{"formula": "Li2NiO3", "sg": "C2/m", "xc": "ML-r2SCAN+U", "remark": "without LO-TO splitting", "highest optical phonon frequency at Γ [cm^-1]": 655}